Pb (111) deposited on rhombohedral MoB2-structured MoB2 (01−12) by ML-r²SCAN+rVV10 -> equilibrium interfacial distance d0 2.05 Å
Ni(111) on WSi2(110) (molybdenum disilicide structure) by ML-r²SCAN+rVV10 -> equilibrium interfacial distance d0 1.97 Å
CuPd (110) deposited on trigonal boria-structured B2O3 (01−11) by ML-r²SCAN+rVV10 -> equilibrium interfacial distance d0 2.28 Å
TiN(001) on Si3N4(0001) (β-silicon nitride structure) by ML-r²SCAN+rVV10 -> equilibrium interfacial distance d0 2.00 Å
TiN (001) deposited on Fe2P-structured Pd2Si (10−11) by ML-r²SCAN+rVV10 -> equilibrium interfacial distance d0 1.90 Å
Ag(111) on B2O3(01−11) (trigonal boria structure) by ML-r²SCAN+rVV10 -> equilibrium interfacial distance d0 2.69 Å
TiN (001) deposited on ZrO2 (110) (polar orthorhombic hafnia type) by ML-r²SCAN+rVV10 -> equilibrium interfacial distance d0 2.03 Å
Rh (001) deposited on fluorite-structured SrF2 (110) by ML-r²SCAN+rVV10 -> equilibrium interfacial distance d0 2.40 Å
TiAl (101) deposited on B-type pentoxide-structured Ta2O5 (110) by ML-r²SCAN+rVV10 -> equilibrium interfacial distance d0 1.33 Å
In (101) deposited on sinoite-structured Si2N2O (110) by ML-r²SCAN+rVV10 -> equilibrium interfacial distance d0 2.22 Å
CuPd(110) on TiSi-ended Ti5Si3(10−11) (Mn5Si3 structure) by ML-r²SCAN+rVV10 -> equilibrium interfacial distance d0 1.42 Å
Pb (111) deposited on orthorhombic perovskite-structured SrHfO3 (001) by ML-r²SCAN+rVV10 -> equilibrium interfacial distance d0 2.48 Å
Pd(001) on ReB2(10−10) (rhenium diboride structure) by ML-r²SCAN+rVV10 -> equilibrium interfacial distance d0 1.85 Å
Pt (111) deposited on Co2Si-structured Ni2Si (210) by ML-r²SCAN+rVV10 -> equilibrium interfacial distance d0 1.75 Å
Sn(100) on MoB(112) (α-MoB structure) by ML-r²SCAN+rVV10 -> equilibrium interfacial distance d0 2.09 Å
K (110) deposited on molybdenum disilicide-structured MoSi2 (101) by ML-r²SCAN+rVV10 -> equilibrium interfacial distance d0 2.41 Å
CuAu(101) on Mo2C(101) (ζ-Fe2N structure) by ML-r²SCAN+rVV10 -> equilibrium interfacial distance d0 1.89 Å
Ni (001) deposited on delafossite-structured PdCoO2 (01−11) by ML-r²SCAN+rVV10 -> equilibrium interfacial distance d0 1.48 Å
Sb (0001) deposited on Zr-terminated orthorhombic perovskite-structured CaZrO3 (010) by ML-r²SCAN+rVV10 -> equilibrium interfacial distance d0 2.68 Å
Zn(0001) on TiO2(101) (anatase structure) by ML-r²SCAN+rVV10 -> equilibrium interfacial distance d0 2.39 Å
Ga (010) deposited on scheelite-structured PbWO4 (101) by ML-r²SCAN+rVV10 -> equilibrium interfacial distance d0 2.23 Å
AgMg (110) deposited on anti-anatase-structured Mo2N (100) by ML-r²SCAN+rVV10 -> equilibrium interfacial distance d0 2.35 Å
Tl (0001) deposited on molybdenum disilicide-structured WSi2 (110) by ML-r²SCAN+rVV10 -> equilibrium interfacial distance d0 2.61 Å
Na (110) deposited on β-YF3-structured YF3 (111) by ML-r²SCAN+rVV10 -> equilibrium interfacial distance d0 1.58 Å
Ag (111) deposited on B-terminated CuAl2-structured Mo2B (001) by ML-r²SCAN+rVV10 -> equilibrium interfacial distance d0 1.84 Å
AgMg(110) on RuO2(101) (rutile structure) by ML-r²SCAN+rVV10 -> equilibrium interfacial distance d0 1.25 Å
Sn (100) deposited on TiSi2 (001) (C49 type) by ML-r²SCAN+rVV10 -> equilibrium interfacial distance d0 2.27 Å
Ca (111) deposited on rock salt-structured MgO (001) by ML-r²SCAN+rVV10 -> equilibrium interfacial distance d0 2.88 Å
Li (110) deposited on In2O3 (0001) (corundum type) by ML-r²SCAN+rVV10 -> equilibrium interfacial distance d0 1.23 Å
Ta(110) on La2SiO5(100) (X1 oxyorthosilicate structure) by ML-r²SCAN+rVV10 -> equilibrium interfacial distance d0 2.06 Å
Hf (0001) deposited on Ta-terminated ε-Fe2N-structured Ta2N (0001) by ML-r²SCAN+rVV10 -> equilibrium interfacial distance d0 2.41 Å
Ag(001) on ZrC(110) (rock salt structure) by ML-r²SCAN+rVV10 -> equilibrium interfacial distance d0 2.15 Å